# A fitted model's guesses for possibly hypothetical materials (not first-principles results)

At the ML-r2SCAN+rVV10 level, C6H14Cl2FeN2O4 in P2_1 shows an energy of formation of -0.54 eV/atom.

At the ML-DFT (r2SCAN) level, the (21-30) surface plane of HfSnN2 in P6_3/mmc shows a work function of 3.83 eV.

At the ML-DFT (r2SCAN) level, Y4Ta6AlFe3B2 in R-3m shows a bulk modulus of 119 GPa.

At the ML-r2SCAN+rVV10 level, amorphous WO3-SiO2-TiO2 (17 mol% SiO2 and 14 mol% TiO2, balance WO3) (remark: a learned potential made the glass) shows a Young's modulus of 42.3 GPa.

At the ML-hybrid DFT (HSE06) level, the (010) surface plane of La3AsO6 in Cmc2_1 (from the bulk band edges) shows an ionization energy of 5.60 eV.

At the ML-r2SCAN with HSE06 band edges level, substitutional nickel on the vanadium site (Ni_V) in Sr2V2O7 in C2/m (remark: further charges may be stable) shows a transition level above valence band (0/-1) of 2.06 eV.

At the ML-r2SCANh level, ZnBe7O8 in P3m1 (remark: without LO-TO splitting) shows a top optical phonon of 951 cm-1.

According to ML-r2SCAN+rVV10 with HSE06 band edges, the PtSi(101) [Pnma]/CuAlO2(11-20) [R-3m] interface (remark: this method failed a lab check) has an electron barrier of 2.02 eV.